Output of a DFT surrogate (not first-principles results)

| compound | symmetry | case | theory | tensile surface stress averaged over directions [N/m] |
|---|---|---|---|---|
| trigonal ZnHg2Te3 | P3m1, #156 | (11-20) facet | ML-r2SCAN | 0.3 |
| trigonal Ga6SnBa2 | P-3m1, #164 | (0001) facet | ML-r2SCAN | 0.8 |
| monoclinic MnPo2I4 | P2_1/c, #14 | (0 1 0) facet | ML-r2SCAN+rVV10 | 0.0 |
| cubic AuRhNi2 | Fm-3m, #225 | (1 1 1) facet | ML-r2SCAN | 2.0 |
| Ni2VGa | Fm-3m | (111) surface | ML-r2SCAN | 1.6 |
| orthorhombic Co17Mn7Ge15 | Pmma, #51 | (1 0 0) facet | ML-r2SCAN | 1.5 |
| cubic Sb3AlAs4 | P-43m, #215 | (1 0 0) facet | ML-r2SCAN | 0.7 |
| AgCoVO4 | P-1 | (011) surface | ML-r2SCAN+U | 0.5 |
| monoclinic Bi4CuYBaTe4S5 | Pm, #6 | (1 0 -1) facet | ML-r2SCAN | 0.1 |
| orthorhombic TiGe2O | Cmc2_1, #36 | (1 0 0) facet | ML-r2SCAN | 0.7 |
| cubic Mo2AlSe4 | Fd-3m, #227 | (1 1 1) facet | ML-r2SCAN | 0.1 |
| orthorhombic Ni5B3 | Cmmm, #65 | (2 2 1) facet | ML-r2SCAN | 4.2 |
| orthorhombic NiHfP | Pnma, #62 | (1 0 0) facet | ML-r2SCAN | 0.2 |
| Ca3MgCdO5 | Cm | (021) surface | ML-r2SCAN | 1.8 |
| orthorhombic CaSiO3 | P2_12_12_1, #19 | (0 1 1) facet | ML-r2SCAN | -0.2 |
| tetragonal ZnErAsO | P4/nmm, #129 | (1 0 1) facet | ML-r2SCAN | 0.8 |